Estimates for ideal, clean interfaces

| Compound | Method | Remark | Work of separation [J/m²] |
|---|---|---|---|
| fcc Ni(111) with a trigonal TiSe2(0001) overlayer | estimated r2SCAN+rVV10 | - | 1.6 |
| rock-salt PaN(111) with a trigonal Ta2C(10-10) overlayer | estimated r2SCAN+rVV10 | - | 5 |
| orthorhombic TiGe2(010) with a cubic LuPd(110) overlayer | estimated r2SCAN+rVV10 | - | 2.3 |
| Be(0001) on WSi2(110) (molybdenum disilicide structure) | estimated r2SCAN+rVV10 | this method has passed no lab check, and failed one on pairs that react | 2.9 |
| hexagonal Co(0001) with a monoclinic Nb2Se(100) overlayer | estimated r2SCAN+rVV10 | - | 2.9 |
| cubic BP(111)A with a C15 NdMg2(111) overlayer | estimated r2SCAN+rVV10 | this method failed a lab check: work of separation | 3 |
| orthorhombic RuAs2(010) with a tetragonal Hf2Ge(101) overlayer | estimated r2SCAN+rVV10 | this method failed a lab check: work of separation | 2.7 |
| Be(0001)/diamond-structured C(110) | estimated r2SCAN+rVV10 | this method failed its lab check | 3.9 |
| cubic MgPd(100) with an orthorhombic Co2Si(001) overlayer | estimated r2SCAN+rVV10 | - | 3.1 |
| cubic ZnFe2O4(111) with a tetragonal PtS(110) overlayer | estimated r2SCAN+rVV10 | - | 1.4 |
| hexagonal Tc(10-11) with a 413 MAX phase AlTi4N3(0001) overlayer | estimated r2SCAN+rVV10 | - | 5.8 |
| cubic Si(110) with a C15 YPt2(110) overlayer | estimated r2SCAN+rVV10 | this method failed a lab check: work of separation | 3.4 |
| hexagonal Nb5N6(0001) with a hexagonal FeSn(0001) overlayer | estimated r2SCAN+rVV10 | - | 2.4 |
| P4/mmm FePt(100) on Im-3m Cr(110) | estimated r2SCAN+rVV10 | - | 4.9 |
| I4/mcm Nb5Ge3(101) on Fdd2 Ag2O3(010) | estimated r2SCAN+rVV10 | this method failed a lab check: work of separation | 8.3 |
| P4/mmm FePt(101) on P63/mmc Na3Sb(10-10) | estimated r2SCAN+rVV10 | this method failed a lab check: work of separation | 1.1 |
| P63/mmc Pt2B(0001) on Fd-3m NdPt2(110) | estimated r2SCAN+rVV10 | - | 3.3 |
| antifluorite Li2O(111) with a hexagonal CdSe(0001)A overlayer | estimated r2SCAN+rVV10 | - | 0.4 |
| Pbcn Mo2C(101) on Pmn21 Cu3AsS4(010) | estimated r2SCAN+rVV10 | this method failed a lab check: work of separation | 3.2 |
| hexagonal Mg(0001) with a monoclinic Pd7Se2(10-1) overlayer | estimated r2SCAN+rVV10 | - | 2.9 |
| trigonal SiO2(10-11) with an orthorhombic Ag3PS4(100) overlayer | estimated r2SCAN+rVV10 | - | 1 |
| P4/nmm SrHCl(001) on Pna21 BiInO3(010) | estimated r2SCAN+rVV10 | - | 0.4 |
| Sn(100)/HfGeO4(112) | estimated r2SCAN+rVV10 | this method failed a lab check: a work of adhesion's change between two substrates | 1.1 |
| Ce(111)/NaTaO3(001) | estimated r2SCAN+rVV10 | this method failed a lab check: a work of adhesion's change between two substrates | 1.8 |